Values estimated by a neural network for known or invented materials.

With ML-r²SCAN, we obtain for tetragonal AuAgMg$_2$Ba (space group I4mm, No. 107) a bulk modulus of 45.1 GPa.
With ML-r²SCAN, we obtain for amorphous Al$_{0.39}$Ba$_{0.29}$Zr$_{0.22}$Si$_{0.1}$O$_{1.51}$ (remark: a learned potential made the glass) a static dielectric constant of 12.2.